Rough figures, taken from calculations and perturbed at random

approximate HSE06 gives a vacancy left by a missing Hf atom adjacent to an empty O lattice site in polar orthorhombic HfO2 (remark: the host may rearrange around v_Hf–v_O(+1); the host may rearrange around v_Hf–v_O(0)) a position of the +1/0 level above the VBM of 0.4 eV.